Calculated results with some random noise added

approximate HSE06 run on crystalline InGaZnO4, with Ga and Zn ordered in rows, interstitial H atom as a nearest neighbour of an empty In lattice site (remark: v_In–H_i(+2) can rearrange into a lower defect; the host may rearrange around v_In–H_i(+2); the host may rearrange around v_In(0)) finished: binding energy of the pair in charge state +2 = 2.03 eV
approximate HSE06 run on rhombohedral LaAlO3, complex of hafnium in place of one aluminum atom and nitrogen on the oxygen site finished: association energy for Hf_Al(+1) + N_O(+1) → Hf_Al–N_O(+2) = -0.18 eV
approximate HSE06 run on 4H-SiC, extra C atom between lattice sites immediately neighbouring B at a site normally held by C finished: binding energy (positive if they attract) (between neutral defects) = 2.67 eV
approximate r2SCAN run on fluorite-type NiSi2, Ge_Ni + V_Ni complex (remark: In r2SCAN the search met a form with two or more host atoms on other elements' sites, 3.1 eV under the path's top) finished: hopping barrier for long-range diffusion (in all three dimensions) = 3.04 eV
approximate HSE06 run on polar orthorhombic HfO2, Si on Hf's site next to Si on Hf's site finished: +1/0 ionization level above the VBM = 1.13 eV
approximate HSE06 run on wurtzite AlN in P63mc, vacancy of N next to interstitial H finished: binding energy (positive if they attract) (v_N(-1) + H_i(-1) → v_N–H_i(-2)) = 0.68 eV
approximate HSE06 run on monoclinic ZrO2, Ga on the Zr site paired with a Hf atom occupying a Zr site (remark: the host may rearrange around Ga_Zr–Hf_Zr(+1)) finished: +1/0 charge-state transition energy above the VBM = 0.59 eV
approximate HSE06 run on α-quartz SiO2, nearest-neighbor pair of a tin atom occupying a silicon site and germanium in place of one silicon atom finished: reaction energy gain for Ge_Si(0) + Sn_Si(0) → Ge_Si–Sn_Si(0) = -0.05 eV